Machine-learning estimates, not calculations

| Compound | Space group | Case | Theory | Result |
|---|---|---|---|---|
| WSe2 | P63/mmc | migration of interstitial phosphorus, bulk 2H, charge +1 | surrogate r2SCAN | migration barrier 1 eV |
| Sc2O3 | Ia-3 | Se(i) carrying total charge 0, bixbyite | ML-predicted r2SCAN | migration barrier 1.41 eV |
| HfO2 | Pca21 | Y interstitial carrying total charge +3, polar orthorhombic | surrogate HSE06 | activation energy for migration 2.57 eV |
| ZrO2 | P42/nmc | B migration by the interstitial mechanism, tetragonal, charge +1 | ML-estimated r2SCAN | rate-limiting migration barrier 1.14 eV |
| α-Al2O3 | - | Co in interstitial configuration carrying total charge +2 | ML-predicted r2SCAN | migration barrier 3.19 eV |
| cuprite Cu2O | - | Zn(i), q = +2 | ML-estimated HSE06 | migration barrier 0.39 eV |
| BN | - | interstitially diffusing Co [-1], hexagonal | ML-estimated r2SCAN | kinetic barrier to long-range diffusion 0.23 eV |
| zinc-blende BAs | - | mobile interstitial Zr in charge state +2 | estimated r2SCAN | migration barrier 2.04 eV |
| Ag | - | P_Ag bound to a nearest-neighbour Ag vacancy, fcc | ML-estimated r2SCAN | migration barrier 0.53 eV |
| ZnSe | F-43m | C(i) carrying total charge +2, zinc-blende | ML-estimated r2SCAN | migration barrier 0.84 eV |
| orthorhombic YF3 | - | -2 state of interstitial Se | estimated r2SCAN | kinetic barrier to long-range diffusion 1.04 eV |
| TiO2 | - | interstitially diffusing Se with charge +2, rutile | ML-HSE06 | hopping barrier for long-range diffusion 1.09 eV |
| InGaZnO4 | - | +2 state of interstitial Ba, ordered crystalline | ML-estimated r2SCAN | energy barrier for diffusion (excluding formation) 1.4 eV |
| ZrN | Fm-3m | vacancy-mediated Pt_N (V_N partner), rock-salt | estimated r2SCAN | activation energy for migration 3.88 eV |
| Si2N2O | - | interstitial Se, q = -2, orthorhombic | ML-HSE06 | hopping barrier for long-range diffusion 0.82 eV |
| SiO2 | P3221 | -2 state of C interstitial, α-quartz | ML-r2SCAN | migration barrier 2.16 eV |